Approximate values from a learned model (not calculations):

ML-r2SCAN meta-GGA run on tetragonal Ca14Sc4Zn7Sn29 (P-4m2) finished: predicted energy gap = 0.00 eV
ML-r2SCAN meta-GGA run on orthorhombic RaZr6Sc2N6(010) surface (Pnma) finished: E_surf = 0.82 J/m2
ML-r2SCAN meta-GGA run on cubic Be3Mo(321) surface (Pm-3n) finished: work function Φ = 4.42 eV
ML-HSE06 hybrid DFT run on cubic Mg2Si(331) surface (Fm-3m), from the bulk band edges finished: VBM depth below vacuum = 3.83 eV
ML-r2SCAN, quasi-harmonic to first order run on trigonal Ba2RhIr2 (P-3m1) finished: mean linear thermal expansion coefficient at 300 K from r2SCAN = 10.8 10⁻⁶/K
ML-r2SCAN meta-GGA run on monoclinic Y3Ga4Sc7 (C2/m) finished: ωp = 1.48 eV
ML-r2SCAN meta-GGA run on HgZnCl4 (I41cd), temperature: 300 finished: isotropic average of the lattice thermal conductivity tensor at 300 K without isotopic disorder (phonon Boltzmann equation, r2SCAN meta-GGA) = 0.34 W/m-K
ML-RPBE run on rhombohedral ScHfN2(10-14) surface (R-3m) finished: DFT-RPBE adsorption energy E_ads of H = -0.02 eV
ML-r2SCAN with HSE06 band edges run on orthorhombic Ca2HfO4 (Pbam), lithium on the calcium site (remark: further charges may be stable) finished: acceptor level (-/0) above Ev = 0.98 eV
ML-r2SCAN meta-GGA run on ZrMo2/InGaAs2(001) metal-semiconductor junction finished: interfacial energy per unit area (γ_int) = 0.01 J/m2
ML-r2SCAN+rVV10 run on triclinic In5Bi6Sb2At3Se12Cl12(001) surface (P-1) finished: VBM depth below vacuum = 6.41 eV
ML-r2SCAN meta-GGA run on monoclinic Mg6Zn5Cd4P10(110) surface (P21/m) finished: E_surf = 0.64 J/m2
ML-r2SCAN+rVV10 run on orthorhombic CdIn4As4Se (Pmn21), cadmium–indium anti-site defect pair, charge: 0 finished: total energy change on exchanging the positions of two nearby atoms = 0.19 eV
ML-r2SCAN meta-GGA run on hexagonal LaAlGe (P-6m2) finished: average linear thermal expansion coefficient at 300 K = 11.4 10⁻⁶/K
ML-r2SCAN meta-GGA run on trigonal RbNbO3 (P3) (remark: without LO-TO splitting) finished: highest phonon wavenumber at q = 0 (without LO–TO splitting) = 849 cm^-1
ML-r2SCAN meta-GGA run on tetragonal MgGa2SiN4(110) surface (I-4) finished: E_surf = 2.23 J/m2